ML-r2SCAN+rVV10 predicts that the cesium holmium bismuth telluride Cs4Ho3BiTe8 (R-3m) has a spacing of the two lowest CBs of 0.13 eV. ML-r2SCAN gives the sodium palladium uranium sulfide NaPdUS3 (Cmcm) a spacing of the two lowest CBs of 0.01 eV. ML-r2SCAN+rVV10 gives C4H10P4O6 (P21/c) a spacing of the two lowest CBs of 0.01 eV. ML-r2SCAN predicts that AlBeH4I (C2/m) has a spacing of the two lowest CBs of 0.36 eV. ML-r2SCAN+rVV10 predicts that CsNdS2 (P63/m) has a spacing of the two lowest CBs of 0.21 eV. ML-r2SCAN predicts that intermetallic BaSrAuBi (F-43m) has a spacing of the two lowest CBs of 0.83 eV. ML-r2SCAN+rVV10 predicts that C7H6ClN5 (P21/c) has a spacing of the two lowest CBs of 0.00 eV. ML-r2SCAN+rVV10 gives MgZn3Te4 (P-43m) a spacing of the two lowest CBs of 0.58 eV. ML-r2SCAN predicts that Zn3Ga2SnO8 (P-3m1) has a spacing of the two lowest CBs of 2.95 eV. ML-r2SCAN predicts that CaAg2SnF8 (P2/m) has a spacing of the two lowest CBs of 2.86 eV. ML-r2SCAN predicts that the lead fluoride PbF5 (C2/c) has a spacing of the two lowest CBs of 0.31 eV. ML-r2SCAN+rVV10 predicts that ordered KBr0.625Cl0.375 (R-3m) has a spacing of the two lowest CBs of 1.11 eV.